Machine-learning estimates, not calculations

crystal	theory	remark	W_sep [J m-2]
P63/mmc Ti2InN(0001) on P21/c Ba2TiO4(001)	ML-r2SCAN+rVV10	this method failed a lab check: work of separation	1.41
Hf3Ge2(100) covered by Zr2Se(110)	ML-r2SCAN+rVV10	-	3.46